Machine-learning estimates, not calculations

Crystal; Case; Method; Pair binding energy (Hf_Be(0) + v_O(-1) → Hf_Be–v_O(-1)) [eV]
bromellite (BeO); 1NN complex of the Hf-on-Be substitution with an empty O lattice site; estimated HSE06; 5.43